TiN(100) with a GaAsO4(0001) overlayer | ML-r²SCAN+rVV10 (remark: this method failed a lab check) | separation work 1.83 J/m^2
HfSnC6 (P63mc), (0001) surface, from the bulk band edges | ML-HSE06 | ionization potential 5.43 eV
HgxCd1−xS (x = 0.0625)/AlAs interface grown on GaAs(001) | ML-HSE06 + SOC (remark: this method failed a lab check) | conduction band step from the first layer to the second layer 0.97 eV
TlGd2CuS4 (P2/m) | ML-r2SCAN | static ε_r 22.0
BaCeSiIr6Rh (Ima2, no. 46) | ML-r2SCAN | shear modulus 76 GPa
Ag3Sb on ZnTe(110) | ML-r2SCAN | interface energy E_int 0.55 J/m^2
Sc2Pt3Al5 (101) surface (Ibam, no. 72) | ML-RPBE | E_ads(N) from RPBE -1.30 eV
NaNb2GaS5O14 (P-1) | ML-r2SCAN | shear modulus 19.9 GPa